MnFeSe2 (I-42d, #122), V_Mn (q = 0), Mn-rich chemical potentials by ML-r²SCAN -> formation energy 1.9 eV
Zn2BeO3 (P21/c), (101) surface, from the bulk band edges by ML-r²SCAN+rVV10 -> ionization energy 6.5 eV
ordered Ba0.5Sr1.5Mg (P4mm, #99), (100) surface by ML-r²SCAN -> specific surface energy 0.5 J m-2
NaNiCr(PO4)2 (Pmn21, #31) by ML-r²SCAN+U -> elastic shear modulus 63 GPa